crystal & symmetry & functional & remark & largest spin moment within a sphere [μB] \\
\hline
La2MgZn2FePd8 & I4/m & ML-r²SCAN & - & 3.3 \\
Co2GeTe5 & Pnnm & ML-r2SCAN+rVV10 & - & 0.9 \\
Cu2SnSiSe4 & P3121 & ML-r²SCAN & - & 0.5 \\
Mg2MnZrS6 & I-4 & ML-r²SCAN & - & 3.1 \\
Zn6NiP4 & P-6m2 & ML-r²SCAN & - & 0.5 \\
Ag2Fe3(As2O7)2 & P-1 & ML-r2SCAN+U & - & 3.6 \\
BaMoO4 & Cm & ML-r2SCAN+U & - & 0.8 \\
AlMnNiSi2 & I-4m2 & ML-r²SCAN & - & 1.9 \\
Ce2Cu2Cd & C2/m & ML-r²SCAN & - & 1.0 \\
V2Ag9Sb & P4/mmm & ML-r²SCAN & - & 2.6 \\
MnSiS3 & P21/c & ML-r2SCAN+U & - & 4.3 \\
La3MgFe & Pmma & ML-r²SCAN & - & 2.2 \\
KCu(CO3)Cl & P1 & ML-r2SCAN+U & - & 0.7 \\
CoRu5 & Amm2 & ML-r²SCAN & - & 1.6 \\
Te6RuO12 & P3m1 & ML-r²SCAN & - & 1.0 \\
Co3AgGe3Ir3Rh2 & Cm & ML-r²SCAN & - & 1.9 \\
NdMnRuAs2 & I-4m2 & ML-r²SCAN & 4f moments left out & 3.6 \\
Fe(NO3)2 & Pbca & ML-r2SCAN+U & - & 3.6 \\
Li8Cu2SiBi6 & Cccm & ML-r²SCAN & - & 0.3 \\
CoNiB3O7 & Aem2 & ML-r2SCAN+U & - & 2.1 \\
Cu2H11S9ClO10 & Cmcm & ML-r2SCAN+rVV10 & - & 0.6 \\
CaMnTi2Sc4 & Cmcm & ML-r²SCAN & - & 3.3 \\
Mg4NiSn & Immm & ML-r²SCAN & - & 0.4 \\
stoiberite (Cu5V2O10) & - & ML-r2SCAN+U & - & 0.7 \\